Crystal; Symmetry; System; Functional; Remark; Result
silicon(IV) oxide; P3221; As_Si; ML-DD-RSH-CAM; further charges may be stable; transition level above valence band (+1/0) 6.5 eV
Rh5Si4; P-3m1; -; ML-r²SCAN; -; predicted band gap 0.0 eV
Mg6Cd3TeSe6S2; Pmna; temperature: 300; ML-r²SCAN+rVV10; -; mean lattice thermal conductivity with one isotope of each element at 300 K by the Boltzmann equation in r2SCAN 5 W/(m K)
Sr12V4Cu3Te17; P-4m2; -; ML-r²SCAN; -; bulk modulus 39 GPa
ScPt5Sb; P4/mmm; -; ML-r²SCAN; -; plasma frequency 2.8 eV
Ta2BiSb2PdS11; I4mm; (001) surface; ML-r²SCAN+rVV10; -; surface energy 0.2 J/m2
Ir2Cr5Zn12; R-3m; -; ML-r²SCAN; -; plasma frequency 2.0 eV
SrGeN; P4/nmm; -; ML-r²SCAN; -; bulk modulus 72 GPa
In0.25Ga0.75As0.1875P0.8125/AlAs on GaAs(001); -; -; ML-HSE06 + SOC; this method failed a lab check; hole barrier from the first layer into the second 0.2 eV
CuAl2 on Ge(111); -; -; ML-r²SCAN with HSE06 band edges; this method failed a lab check; electron barrier 0.6 eV
K2NaScF6; Fm-3m; at 300 K; ML-r²SCAN; -; isotopically pure lattice thermal conductivity 1.4 W/(m K)
FeCo2Be(001) surface; P4/mmm; -; ML-RPBE; -; adsorption energy of OH by RPBE -0.6 eV
SrScIn3(110) surface; I4mm; -; ML-r²SCAN; -; work function 3.7 eV
Dy5Ga3O12; Ia-3d; V_O^0, under oxygen-rich conditions; ML-r²SCAN; -; defect formation energy 5.0 eV
Y0.5Bi0.5ScO3/LaIn0.25Lu0.75O3 on PbZrO3(001); -; -; an ML model of a dielectric-dependent hybrid + SOC; this method failed a lab check; hole barrier from the first layer into the second 0.4 eV
a-SiO2/a-HfO2 interface with Gd–Ga oxide interlayer (cation ratio 75:25); -; -; ML-r²SCAN; "a learned potential made the glass; this method failed a lab check; the HfO2 is largely crystalline"; threshold shift -0.35 V
Zr3Ge2As; I-4m2; -; ML-r²SCAN; -; bulk modulus 123 GPa
K4TlVMo2O12; P-1; -; ML-HSE; -; predicted band gap 4.2 eV
Ba4Li2Ca3Ga3Si5; P-6m2; (0001) surface; ML-r²SCAN; -; work function 1.9 eV
HgTe2IBr; P21; -; ML-HSE; -; predicted band gap 1.7 eV
HgGa2Se3; P21/m; (101) surface; ML-r²SCAN; -; surface energy 0.1 J/m2
Ca2AcSbO6; Pc; -; ML-r²SCAN; -; bulk modulus 130 GPa
SrLaCuSe3; Pnma; -; ML-r²SCAN; -; bulk modulus 49 GPa
YCaAg4; P6/mmm; -; ML-r²SCAN; -; energy of formation -0.3 eV/atom